# ML estimates for materials that may not exist

With ML-r2SCAN+rVV10, we obtain for a-Ti$_{31.3}$Pb$_{3.1}$O$_{65.6}$ (remark: a learned potential made the glass) a formation energy of -3.18 eV/atom.